## molybdenum trioxide in P212121
ML-r2SCAN shifted to the HSE06 gap results
refractive index n_c at 589 nm: 2.45

## SrCu2Se2 in I4/mmm
ML-r2SCAN results
arithmetic mean of the phonon frequencies: 110 cm^-1

## B13H22O in P21
ML-r2SCAN+rVV10 results
energy separation to the next conduction band: 0.02 eV

## Mn2Nb5Ag3Au13 in Cmmm
ML-r2SCAN results
reflectivity at 450 nm: 51.1 %

## BaInSb in Cm
ML-r2SCAN with spin–orbit coupling results
r2SCAN band gap with spin-orbit coupling: 0.30 eV

## Nb4InC3 in P63/mmc
ML-r2SCAN results
cohesive energy (E_coh): 7.01 eV per atom

## Ca3Cu2Fe2O5Te2 (001) surface in I4/mmm
ML-r2SCAN results
half the trace of the surface stress tensor (tensile positive): -0.65 N/m

## Ca5Ga4Te4S7 in Imm2
ML-r2SCAN+rVV10 and r2SCAN results
frequency of the strongest IR mode: 288 cm^-1

## rhombohedral nickel selenide
ML-r2SCAN results
Young's modulus of elasticity: 126 GPa

## ordered Hg0.25Cd0.75S in P-43m
ML-r2SCAN results
hole Fröhlich parameter α_h: 1.38

## CsInVCl6 in P-31c
ML-r2SCAN+U+rVV10 results
electron m* (∥ c): 1.87 m_0

## BSb3O6 in Cmcm
ML-r2SCAN+rVV10 results
cohesive energy (E_coh): 4.85 eV per atom